Estimates, from a fitted model

Columns: ML-estimated band gap [electronvolts]; ML-estimated melting point [kelvins]; ML-estimated average atomic volume [Å³]; ML-estimated bulk modulus [GPa]
Rb₂NaGdI₆: 3.28, 860, 44.1, 13.5
Mn₀.₇Fe₀.₃O: 2.90, 1800, 11.04, 141
Se0.25S0.75: 2.26, 390, 25.5, 10.5
Cu₂.₀₅Zn₀.₈₈₂Cd₀.₀₉₈Sn₀.₉₉Se₄: 1.01, 1100, 23.1, 61
Cs₃V₂PSe₁₁: 1.24, 850, 31.2, 14.9
ErTiBrO3 [C2/m]: 3.20, 1700, 15.64, 91
Zn₄In₂S₇: 2.77, 1400, 21.6, 63
CuF6H8MnN2: 3.76, 520, 8.81, 31.5
Sr3Pb0.15Sn0.85O: 0.49, 1700, 27.3, 54
ZrNa₂PbSe₄: 1.34, 1300, 25.4, 38.4
Ti₃N₄ (titanium(IV) nitride): 0.89, 2200, 9.56, 252
Hg₇.₅As₄Br₁.₀₂Cl₄.₉₈: 1.82, 610, 26.0, 30.8
Ga₀.₆₃₅Cu₀.₆₃₁₈Ag₀.₀₃₃₃Ge₀.₃₆S₂: 2.34, 1200, 19.74, 64
Ga₄HgSb₄S: 0.59, 940, 27.7, 58
Ba₀.₉₅Sr₀.₀₅AgSeF: 2.47, 1400, 22.2, 52
Dy₃SbS₆ [Cmc2₁]: 1.90, 1500, 22.9, 63
GaFeSe₃: 1.21, 1100, 22.3, 37.4
Sr1.97Ca0.03NiWO6: 3.18, 2200, 12.23, 153
CuI₂ (copper(II) iodide): 1.48, 650, 32.1, 17.6
KErS₄Ge: 3.11, 1300, 25.0, 28.9
TeV₂(PbO₂)₆: 2.64, 1200, 16.58, 43.5
Tl0.27Na1.73Te: 1.96, 1000, 31.2, 20.8
SmY(NbS₄)₂: 1.52, 1500, 21.6, 75
Sr₃SeO₇: 3.59, 1600, 14.41, 92